Machine-learning estimates, not calculations

Within ML-r2SCAN+rVV10, Fm-3m KI(100) on I-42m Cu2CdSiTe4(110) is found to have an interfacial work of separation of 0.26 J m-2.

Within ML-r2SCAN+rVV10, an AgAlS2(101) (I-42d)/SiSe2(010) (Ibam) stack is found to have an interfacial work of separation of 0.33 J m-2.

Within ML-r2SCAN+rVV10, an Ag(100) (Fm-3m)/Rh2P(111) (Fm-3m) stack is found to have an interfacial work of separation of 2.19 J m-2.

a Pd2B(010) (Pnnm)/GaAs(110) (F-43m) stack was studied in ML-r2SCAN+rVV10 (remark: this method failed a lab check: work of separation), where its interfacial work of separation equals 1.49 J m-2.